Rough figures, taken from calculations and perturbed at random

When interstitial P (P_i) diffusion in bixbyite Sc2O3 (Ia-3) (q=-1) is calculated with approximate DFT (r2SCAN), the migration barrier (in all three dimensions) is 1.1 eV.
We ran approximate DFT (r2SCAN) on interstitial Sn (Sn_i) diffusion in hexagonal BN (P63/mmc) (q=+2) and found that its migration barrier (within the (0 0 1) plane) is 0.19 eV.